Estimates, from a fitted model

# ML-estimated melting temperature [K]; ML-estimated polycrystalline bulk modulus [GPa]; ML-estimated thermal conductivity [W/(m K)]; ML-estimated heat of formation [eV/atom]
Ba₃HfPd₁₇: 1783 127 27 -0.42
KMg₂: 686 17.5 27 0.01
Ti₀.₇₄Mn₂.₂₆: 1562 121 15 -0.23
Rb2CeBr5 (Pnma): 899 16.0 0.63 -2.2
K₄PPt₂I₃Br₁₂: 606 13.8 0.44 -1.0
RbBa₂Ti₃AsO₁₁: 1528 98 1.2 -3.0
NiPd₂: 1588 184 90 -0.04
Rb₇TbW₂Cl₁₈: 799 15.4 0.67 -1.9
SrSi₂O₅: 1586 107 2.8 -3.3
SF: 189 6.7 2.0 -1.0
Ga₂Ni₃Se₂: 1032 82 9 -0.46
AlCuO₄: 1164 89 9 -1.6
CeSm₃Fe: 944 40.5 0.8 -0.06
SrNi: 1049 35.3 7.8 -0.04
monoclinic GaKN₂Sr (C2/m): 1355 72 3.5 -0.62
ErPt: 2210 123 30 -1.2
HgSbF7: 585 33.8 1.3 -2.1
GePt₃: 1450 229 1.5 -0.40
Cu₀.₁₄Ag₀.₈₆: 1173 108 360 0.02
Sm0.8Y0.2S: 2304 69 18 -2.3
K4Na9Nd3Zn2Br26: 742 15.9 0.43 -1.9
Rh2FeCl: 1296 99 21 -0.43
RbCu2Cl3: 534 17.8 0.37 -1.2
cubic La₃O₄ (I4̄3d): 2390 119 5.3 -3.6